Predictions of a model fitted to DFT for known or invented materials (not simulated directly).

With ML-PBEsol with spin–orbit coupling, we obtain for Al3Zn7 [C2/m, no. 12] an intrinsic resistivity at 300 K of 5.4 μΩ-cm.